Rough figures, taken from calculations and perturbed at random

B1 MgO, Ga on Mg's site next to Ti on Mg's site
functional: approximate HSE06
(+3/+2) level measured from the valence band maximum: 2.96 eV

CaF2 [Fm-3m], La_Ca-Na_Ca complex
functional: approximate HSE06
binding energy for La_Ca(+1) + Na_Ca(0) → La_Ca–Na_Ca(+1): 0.34 eV

Hf0.5Zr0.5O2 in hafnia's polar orthorhombic form, with Hf and Zr in alternate (001) planes, one W atom in place of a host Hf atom with a single O interstitial as its nearest neighbour
functional: approximate HSE06
binding energy for all-neutral constituents: 3.36 eV

monoclinic Ga2O3, complex of a S atom occupying an O site and a H atom at an interstitial site
functional: approximate HSE06
remark: S_O–H_i(+5) may not be converged; the host may rearrange around S_O–H_i(+5)
energy of the +5/+3 transition above the valence band top: 0.86 eV